formula	space group	method	heat of formation [eV/atom]
Co7ZnB4	Amm2	ML-r2SCAN meta-GGA	-0.15
HP2O3	P1	ML-r2SCAN+rVV10	-1.55
KAs2S4	I-4	ML-r2SCAN+rVV10	-0.46
SrCaZnSn	F-43m	ML-r2SCAN meta-GGA	-0.53
Ta6V2PtW2S22	Pm	ML-r2SCAN+rVV10	-1.06
Rb5CoO2Se	P4/mmm	ML-r2SCANh	-1.22
Ga36AsN35	Pm	ML-r2SCAN meta-GGA	-0.61
Ba16HfSi7O32	Pm	ML-PBE0	-3.09
Cr3Rh	Pm-3n	ML-r2SCAN meta-GGA	0.06
Hf3InB5	P-6m2	ML-r2SCAN meta-GGA	-0.91
Ti21N23	P4/mmm	ML-GGA-PBEsol	-1.84
NaBaLaS3	P-3	ML-r2SCAN+D3	-2.22